Learned estimates of DFT results for materials that may not exist (not simulated directly).

formula; functional; free energy of segregation to grain boundaries [eV]
beryllium in platinum at 650 K; ML-r²SCAN; -0.38
N in Co at 400 K; ML-r²SCAN; -0.70
oxygen in molybdenum at 600 K; ML-r²SCAN; -2.68
indium in titanium at 550 K; ML-r²SCAN; -0.23